# Surrogate-model predictions for real and hypothetical materials

[ML-HSE06 hybrid DFT] triclinic Ac3BiO6 (P-1): electronic contribution to the dielectric constant = 3.96
[ML-HSE06+D3] rhombohedral PbAsSeSF (R3): electronic contribution to the dielectric constant = 6.49
[ML-r2SCAN meta-GGA] monoclinic C21H14N2O3 (P2_1): r2SCAN electronic dielectric constant = 3.19
[ML-r²SCAN+U and HSE06] triclinic AuCuF5 (P-1): electronic contribution to the dielectric constant = 2.81
[ML-r²SCAN+U and HSE06] tetragonal CoV4Ta2PrO12 (P-42m): electronic contribution to the dielectric constant = 5.55
[ML-PBEsol+U] Ba3SrCl4F4 (P2): electronic contribution to the dielectric constant = 2.87
[ML-HSE06 hybrid DFT] monoclinic Be3SiO5 (P2_1): electronic contribution to the dielectric constant = 2.75
[ML-r²SCAN and r²SCAN+rVV10] rhombohedral BiNaTe2 (R-3m): electronic contribution to the dielectric constant = 12.2
[ML-HSE06 hybrid DFT] monoclinic SnMnBa3Ge3Se2 (P2_1/c): electronic contribution to the dielectric constant = 9.5
[ML-HSE06, on the structure from r²SCAN+U] monoclinic Cs2OHCl (P2_1/m): electronic contribution to the dielectric constant = 2.47
[ML-HSE06, on the structure from r²SCAN+U] monoclinic Sc2MnCuO6 (P2_1/c): electronic contribution to the dielectric constant = 5.56
[ML-HSE06 hybrid DFT] rhombohedral SnTl4F6 (R-3c): electronic contribution to the dielectric constant = 3.67
[ML-r²SCAN+rVV10 and HSE06] triclinic CuBi6O16S2 (P-1): electronic contribution to the dielectric constant = 4.30
[ML-r²SCAN+U and HSE06] monoclinic WP5O15 (P2_1/m): electronic contribution to the dielectric constant = 2.69
[ML-HSE06 hybrid DFT] orthorhombic MoBi2O6 (Pca2_1): electronic contribution to the dielectric constant = 5.42
[ML-HSE06 hybrid DFT] monoclinic EuF4 (P2_1/m): electronic contribution to the dielectric constant = 3.34